The (101) surface plane of Ag9 Ca2 Mg8 Mo9 Zr6 (space group P2/m) was studied in ML-r²SCAN, where its surface energy equals 1.41 J/m2. Within ML-r2SCAN+rVV10, single-layer BiOCl supported on Pt(100) is found to have a unrelaxed work of separation of 0.65 J/m². Within ML-HSE06+SOC, the AlAs1−xPx (x = 0.6875)/In0.125Al0.25Ga0.625P heterojunction on AlAs0.125P0.875(110) (remark: this method failed a lab check) is found to have an electron barrier from the first layer into the second of 0.38 eV. C13H11N (space group R3) was studied in ML-HSE, where its predicted band gap equals 4.11 eV. Within ML-HSE, the strontium calcium palladium fluoride SrCa2Pd3F18 (space group R-3) is found to have an electronic permittivity of 2.47. Within ML-r²SCAN, a-ZnO–Ga2O3 (81.7 mol% ZnO, 18.3 mol% Ga2O3) (remark: a learned potential made the glass) is found to have a static dielectric constant of 12.1. Within ML-r²SCAN, Cu at infinite dilution in fcc Ga is found to have a heat of solution from its element of 0.13 eV. Within an ML model of a dielectric-dependent hybrid+SOC, KTaO3/Ba0.5Sr0.5GeO3 on NdScO3(001) (remark: this method failed a lab check) is found to have an electron barrier from the first layer into the second of -1.74 eV.